Task: estimate the ML-r2SCAN+U shifted to the HSE06 gap result for orthorhombic CoVO4 (Cmmm, No. 65).
Answer: ideal solar cell efficiency for a 0.5 μm thick absorber with direct absorption only 15.0 %